Machine-learning estimates, not calculations

Formula	Symmetry	Case	Functional	Remark	Result
monoclinic HfO₂	-	Y_Hf–S_O	surrogate HSE06	shallow levels aren't counted	(3+/+) thermodynamic transition level above the valence band edge 1.7 eV
2H-WSe2	P63/mmc	Br on Se's site next to Li on W's site	ML-predicted HSE06	shallow levels aren't counted	(0/-) thermodynamic transition level above the valence band edge 0.45 eV